Estimates, from a fitted model

For each compound: ML-estimated index of refraction; ML-estimated volume per atom [Å³]; ML-estimated formation enthalpy [eV/at.]; ML-estimated volume modulus [GPa]; ML-estimated band gap [electron volts]
ClVH2GeO5 1.86 12.8 -1.67 32.9 2.90
Cs3Co5O9 2.09 17.0 -1.42 46.6 1.08
Ba2Sm2Fe4S8.8O2.2 2.83 21 -1.71 59 0.86
Na4CdCl6 1.57 24 -1.91 22.2 5.51
Na2MgTe2H8O12 1.65 9.6 -1.43 51 4.23
LiScGe2O6 1.79 11.8 -2.56 99 5.49
Ga2Ge3O12Sr3 1.80 12.8 -2.58 124 4.69
Bi9Se5.7S0.3O7.5 3.88 20 -0.89 70 0.92
Ba2Gd2Te6O17 2.00 16.5 -2.06 52 3.55
TiIr2S5 4.22 16.8 -0.83 112 0.87
Ge2OF2 1.85 17.0 -1.84 18.8 3.92
SiNb2O7 2.13 13.0 -2.90 107 3.66
K2CdCl4H4Se2 1.70 23 -1.06 14.2 4.09
SmYSe2O9 1.76 13.7 -2.21 95 4.97
Tl2CuCr2O14H12 (P21/c, No. 14) 1.88 9.9 -1.15 40.3 2.23
Na6S2IO8F 1.50 15.3 -2.09 38.0 5.81
Li2PbMo3O12 2.15 12.5 -1.92 73 3.11
BaSi2Bi2O8 1.99 14.8 -2.49 63 3.74
ZnH4(FO)2 1.47 8.9 -1.58 32.6 6.73
BiGaO4Sr 2.03 15.8 -2.19 67 3.17
CeInO3 2.12 14.0 -2.90 155 2.69
CsCd5I11 2.11 40 -0.82 13.4 3.18
RbZrSN 2.47 20 -1.59 77 2.40
HgCl0.25Br0.75 (I4/mmm, No. 139) 2.14 29 -0.56 17.0 2.80